Neural-network predictions (not calculations).

When P63mc InN(10-10) on Fm-3m GeTe(100) is calculated with ML-r²SCAN+rVV10 (remark: this method failed a lab check), the work of separation W$_{sep}$ is 1.4 J/m2.